Machine-learning estimates, not calculations

I4/mcm Cr5B3(001) on Im-3m Mo(110) | estimated r2SCAN+rVV10 | work per unit area to separate the interface into two free surfaces: 6.22 J/m²
R-3m KLaO2(0001) on P-3m1 AgScSe2(10-10) | estimated r2SCAN+rVV10 | work per unit area to separate the interface into two free surfaces: 0.37 J/m²